Estimated by a model fitted to DFT

At the ML-r²SCAN+rVV10 level, the WC(101̄0)/PbF₂(111) interface (remark: this method failed a lab check: work of separation) shows an ideal work of separation (W_sep) of 0.7 J/m^2. At the ML-r²SCAN+rVV10 level, Pm-3m NiAl(110) on C2/m CoGe(110) shows an ideal work of separation (W_sep) of 3.3 J/m^2. At the ML-r²SCAN+rVV10 level, La(111) bonded to N-ended tungsten carbide-structured TaN(0001) (remark: this method has passed no lab check, and failed one on pairs that react) shows a separation work of 5.2 J/m^2. At the ML-r²SCAN+rVV10 level, the Mg₂Sn(110)/Rb₂PtCl₆(100) interface shows an ideal work of separation (W_sep) of 0.6 J/m^2. According to ML-r²SCAN+rVV10, the PdGe(101)/NbB(111) interface has an ideal work of separation (W_sep) of 3.3 J/m^2. At the ML-r²SCAN+rVV10 level, the Fe(110)/Ca₂SiO₄(100) interface (remark: this method failed a lab check: work of separation) shows an ideal work of separation (W_sep) of 0.7 J/m^2. According to ML-r²SCAN+rVV10, the AuSn(0001)/Ta₂Si(112) interface has an ideal work of separation (W_sep) of 3.3 J/m^2. At the ML-r²SCAN+rVV10 level, Ba(110) on LaAlO3(10−14) (rhombohedral perovskite structure) (remark: this method failed a lab check: a work of adhesion's change between two substrates) shows a separation work of 1 J/m^2. According to ML-r²SCAN+rVV10, R-3c LaAlO3(0001) on Pnma GdAlO3(110) has an ideal work of separation (W_sep) of 4.4 J/m^2. According to ML-r²SCAN+rVV10, the Ba₃As₂O₈(0001)/monoclinic HfZrO₄(102) [ferroelectric hafnia (210)] interface has an ideal work of separation (W_sep) of 0.8 J/m^2. At the ML-r²SCAN+rVV10 level, the PrCd(100)/BaZrO₃(110) interface (remark: this method failed a lab check: work of separation) shows an ideal work of separation (W_sep) of 1.4 J/m^2. At the ML-r²SCAN+rVV10 level, the NdSe₂(100)/MgSiAs₂(001) interface shows an ideal work of separation (W_sep) of 0.7 J/m^2.